Compound; Functional; Valence band offset of the film with respect to the substrate [eV]
orthorhombic SrZrO3(010) covered by SnTe(100); ML-r²SCAN+rVV10 with HSE06 band edges; 3.78
BiFeO3(11-20) covered by InGaP2(100) [zincblende (110)]; ML-r²SCAN+rVV10 with HSE06 band edges; 1.72
CaPdF6(01-12) covered by cubic HfO2(110); ML-r²SCAN+rVV10 with HSE06 band edges; 2.26
Fm-3m CaO(100) on Fd-3m Si(110), fit 2; ML-r²SCAN+rVV10 with HSE06 band edges; -2.80